Estimates, from a fitted model

Columns: ML-estimated Debye temperature Θ_D [K]; ML-estimated volume per atom [Å³]; ML-estimated enthalpy of formation from the elements [eV/atom]; ML-estimated bulk modulus K [GPa]
Ta<sub>0.05</sub>Nb<sub>0.95</sub>Fe<sub>1.392</sub>Te<sub>3</sub> 191, 23.3, -0.36, 38
Ga8 Gd2 Rh1 290, 18.46, -0.59, 90
Ni<sub>4</sub>Sb<sub>9.17</sub>Sn<sub>2.83</sub> 237, 22.7, -0.22, 80
Nb3 Ni7 (P6<sub>3</sub>/mmc) 407, 12.76, -0.29, 210
Ca<sub>1.01</sub>Sr<sub>0.99</sub>PtSn<sub>3</sub> 212, 26.2, -0.77, 56
CaW3P4 414, 16.22, -0.62, 170
Bi2 Ca1 Ni2 177, 21.5, -0.34, 70
Mg24 Yb5 296, 26.4, -0.08, 35
Fe6 Mg1 Sn6 343, 16.95, -0.05, 110
Ba2Mn2CuAs2O2 259, 19.13, -1.52, 63
Cr<sub>0.63</sub>Fe<sub>1.37</sub>As 343, 12.90, -0.21, 130
Ba<sub>0.83</sub>Na<sub>0.17</sub>BiO<sub>3</sub> 332, 16.05, -1.95, 110
Ge2 Pd1 257, 16.96, -0.34, 120
Re3Ge6.74Ga0.26 429, 15.51, -0.05, 170
Nb<sub>2.96</sub>V<sub>0.04</sub>Co<sub>1.032</sub>S<sub>6</sub> 371, 17.01, -1.15, 90
Ag3 Ca1 La3 Pd2 Sb1 178, 24.8, -0.68, 62
Ca1 Mg5 P4 471, 21.1, -0.98, 57
Ca5NbO12 462, 12.94, -2.44, 90
VSiS3 340, 18.73, -0.99, 46
B2 Ge1 Pt5 Zr2 251, 14.23, -0.76, 220
Ge2 Li1 319, 18.57, -0.19, 52
Pb0.5Sn0.6Se0.4S0.5 183, 26.3, -0.45, 42
EuIrSn<sub>1.8</sub>Sb<sub>0.2</sub> 200, 23.6, -0.70, 80
Ir8 La6 Mg3 200, 20.6, -0.63, 120
RbGdSn 162, 37.6, -0.58, 25
Co1 Cr1 O1 479, 10.29, -1.10, 180
Ge1 Ni1 Yb1 247, 17.26, -0.72, 100
Ag3 Sb4 Tb3 243, 24.1, -0.80, 72
As12 Os4 Y1 359, 18.03, -0.40, 150
Ho<sub>0.6</sub>Dy<sub>0.4</sub>FeO<sub>3</sub> 476, 11.40, -2.85, 180
Fe<sub>0.61</sub>Au<sub>0.39</sub> 250, 14.31, 0.06, 140
Ba3 O6 Pt1 Zn1 (R-3c) 322, 15.46, -2.25, 110